Machine-learning estimates for possibly hypothetical materials.

ML-r²SCAN+rVV10 predicts that the (011) surface of BaAg2SiSe4 (I222) (from the bulk band edges) has an ionization potential of 3.23 eV.

ML-HSE06 gives the (001) face of ordered HfGe₀.₅Si₀.₅O₄ (I4̄m2, No. 119) (from the bulk band edges) an ionization potential of 8.93 eV.